# Predictions of a model fitted to DFT for materials that may not exist (not simulated directly)

| compound | symmetry | method | mean electron effective mass [electron masses] |
|---|---|---|---|
| AgC₃O₅Br₅ | P2₁/c | ML-DFT-r2SCAN | 4.5 |
| C₁₆H₁₂BF₄FeNO₂ | P-1 | ML-r2SCAN+rVV10 | 8.4 |